| Crystal | Symmetry | Case | Functional | Migration barrier [eV] |
|---|---|---|---|---|
| CaSiO3 | P-4m2 | Ca migration by the vacancy mechanism, charge: 2, path: the easiest | ML-r²SCAN on a learned potential's paths | 1.62 |
| AuPrO3 | P63/mmc | Au migration by the vacancy mechanism, charge: 3, path: the easiest | ML-HSE06 on a learned potential's paths | 1.94 |